We used a machine-learned model to estimate what the named method would give for every value below; these are not calculations or measurements. Some random noise has been added.

The ML-HSE06 value of the cluster binding energy (isolated neutral vacancy and dopants minus the neutral cluster) for the SbCV cluster in Si is 2.0 eV.
The neutral-state binding energy that ML-HSE06 assigns to an interstitial Li atom immediately neighbouring an extra Ta atom between lattice sites in SiGe, ordered as zinc blende (the real alloy is random) is about 0.7 eV.
Within the ML-HSE06 approximation, the binding energy (energy released when two neutral defects form a neutral pair) for the first-neighbour pair formed by substitutional Se on the Ge site and a single Ru atom replacing Ge in SiGe, ordered as zinc blende (the real alloy is random) takes the value 1.65 eV.
As for SiGe, ordered as zinc blende (the real alloy is random) with the Sc interstitial sitting right next to substitutional Ba on the Si site (remark: all defects neutral), the pairwise binding energy with ML-HSE06 comes out at 3.0 eV.
Entry for a vacancy with three Te and one C on neighbouring lattice sites in germanium: ML-HSE06 total neutral-cluster binding energy = about 7.43 eV.
Modelling a complex of F on the Ge sublattice and a substitutional Pd atom at nearest-neighbour separation in germanium (remark: all defects neutral) with ML-HSE06, one finds that the pairwise binding energy is 2.2 eV.
ML-HSE06 defect binding energy (pair and separate parts all uncharged, positive means bound) for the nearest-neighbour configuration of Co at an interstitial site and vanadium at a site normally held by Si in SiGe, ordered as zinc blende (the real alloy is random): about 1.6 eV.
Turning to the Fe_Si substitutional defect directly beside an interstitial Fe atom in SiGe, the ML-HSE06 pair binding strength (energy by which the neutral pair lies below its separate neutral constituents) amounts to 2.2 eV.
Property: stepwise interstitial binding energy; system: an interstitial Ru atom added to the dopant-decorated vacancy Ga2V in Si (remark: all defects neutral); ML-HSE06 value: 3.1 eV.
Within ML-HSE06, the pair binding energy (neutral charge states, negative if unbound) for Se occupying one Ge site adjacent to an extra O atom between lattice sites in germanium comes to about 0.5 eV.
Checked the ML-HSE06 neutral-pair binding energy for the nearest-neighbour configuration of an extra Cl atom between lattice sites and the Br-on-Si substitution in silicon and got 2.68 eV.
Estimated incremental binding energy (separate cluster and interstitial minus the combined complex, all neutral) for the Pd interstitial added to a single GaV defect in Ge (ML-HSE06): about 3.01 eV.
